Machine-learning estimates, not calculations

| Crystal | Theory | Remark | Result |
|---|---|---|---|
| film of Th(100) on Cs<sub>2</sub>O(10-14) | estimated r2SCAN+rVV10 | this method failed a lab check: work of separation | work of separation (WoS) 1.41 J/m² |
| film of ThSe(100) on PtCoO<sub>2</sub>(01-12) | estimated r2SCAN+rVV10 | - | work of separation (WoS) 3.21 J/m² |
| Pmmn Cu3Al(100) on Pnma InSbS3(001) | estimated r2SCAN+rVV10 | this method failed a lab check: work of separation | work of separation (WoS) 1.02 J/m² |
| film of Na<sub>2</sub>S<sub>5</sub>(001) on BaWO<sub>4</sub>(112) | estimated r2SCAN+rVV10 | - | work of separation (WoS) 0.54 J/m² |
| film of orthorhombic SrZrO<sub>3</sub>(101) on SrS(100) | estimated r2SCAN+rVV10 | - | work of separation (WoS) 1.69 J/m² |
| film of GaS(0001) on PbI<sub>2</sub>(0001) [4H polytype] | estimated r2SCAN+rVV10 | - | work of separation (WoS) 0.17 J/m² |
| P4/mbm Mo3B2(201) on Fm-3m ZrO2(110) | estimated r2SCAN+rVV10 | this method failed a lab check: work of separation | work of separation (WoS) 2.1 J/m² |
| film of ZrMo<sub>2</sub>(111) on MgPd(100) | estimated r2SCAN+rVV10 | - | work of separation (WoS) 4.13 J/m² |
| film of ZnO(10-10) on Na<sub>2</sub>HgO<sub>2</sub>(001) | estimated r2SCAN+rVV10 | - | work of separation (WoS) 0.82 J/m² |
| Al-terminated Ti<sub>2</sub>AlN(0001) with a La(001) overlayer | estimated r2SCAN+rVV10 | this method has passed no lab check, and failed one on pairs that react | interfacial cleavage energy 2.11 J/m² |
| KBr(110) with an Ag(111) overlayer | estimated r2SCAN+rVV10 | this method failed a lab check: a work of adhesion's change between two substrates | interfacial cleavage energy 0.41 J/m² |
| film of SnTe(100) on ZnIn<sub>2</sub>Te<sub>4</sub>(100) | estimated r2SCAN+rVV10 | - | work of separation (WoS) 0.4 J/m² |
| film of PdSi(011) on LaNbO<sub>4</sub>(010) | estimated r2SCAN+rVV10 | this method failed a lab check: work of separation | work of separation (WoS) 0.96 J/m² |
| film of Nb<sub>3</sub>Pt(110) on InAs(110) | estimated r2SCAN+rVV10 | this method failed a lab check: work of separation | work of separation (WoS) 2.81 J/m² |
| film of V(111) on Nb<sub>5</sub>Ge<sub>3</sub>(211) | estimated r2SCAN+rVV10 | - | work of separation (WoS) 4.27 J/m² |
| film of PrHg(100) on monoclinic Ga<sub>2</sub>O<sub>3</sub>(100) | estimated r2SCAN+rVV10 | this method failed a lab check: work of separation | work of separation (WoS) 1.86 J/m² |
| film of Bi(01-12) on V<sub>3</sub>Si(110) | estimated r2SCAN+rVV10 | - | work of separation (WoS) 2.98 J/m² |
| Al3Sc(111) on PbO(001) (litharge structure) | estimated r2SCAN+rVV10 | this method failed a lab check: a work of adhesion's change between two substrates | interfacial cleavage energy 0.52 J/m² |
| Pnma Sn2S3(101) on F-43m ZnS(110) | estimated r2SCAN+rVV10 | - | work of separation (WoS) 0.32 J/m² |
| film of Sn(110) on TaGe<sub>2</sub>(0001) | estimated r2SCAN+rVV10 | - | work of separation (WoS) 1.97 J/m² |
| YF<sub>3</sub>(010) with a Pb(001) overlayer | estimated r2SCAN+rVV10 | this method failed a lab check: a work of adhesion's change between two substrates | interfacial cleavage energy 0.27 J/m² |
| film of Li(100) on Mn<sub>2</sub>Au(110) | estimated r2SCAN+rVV10 | - | work of separation (WoS) 1.81 J/m² |
| Fm-3m Ir(111) on Cmmm BiTi8O7(010) | estimated r2SCAN+rVV10 | - | work of separation (WoS) 3.54 J/m² |
| film of Ni<sub>2</sub>In<sub>3</sub>(01-11) on Al(110) | estimated r2SCAN+rVV10 | - | work of separation (WoS) 2.01 J/m² |
| film of TiIr<sub>3</sub>(100) on Ba<sub>2</sub>ZrO<sub>4</sub>(001) | estimated r2SCAN+rVV10 | this method failed a lab check: work of separation | work of separation (WoS) 1.09 J/m² |
| Fd-3m Ge(110) on Pnma LaCrO3(001) | estimated r2SCAN+rVV10 | - | work of separation (WoS) 1.51 J/m² |
| film of V<sub>3</sub>Sb(110) on ZrRh<sub>3</sub>(111) | estimated r2SCAN+rVV10 | - | work of separation (WoS) 5.02 J/m² |
| tetragonal HgI2(001)/cubic Tl2PtCl6(100) | estimated r2SCAN+rVV10 | - | work of separation (WoS) 0.15 J/m² |
| I41/amd YSi2(001) on R-3m Sr2NBr(0001) | estimated r2SCAN+rVV10 | this method failed a lab check: work of separation | work of separation (WoS) 0.31 J/m² |
| film of NdZn(110) on V<sub>8</sub>N(100) | estimated r2SCAN+rVV10 | - | work of separation (WoS) 3.27 J/m² |
| F-43m TiNiSn(110) on P4/nmm AgLaOS(102) | estimated r2SCAN+rVV10 | - | work of separation (WoS) 1.82 J/m² |
| Fm-3m Pd(111) on Cmc21 BaMgF4(010) | estimated r2SCAN+rVV10 | this method failed a lab check: work of separation | work of separation (WoS) 0.51 J/m² |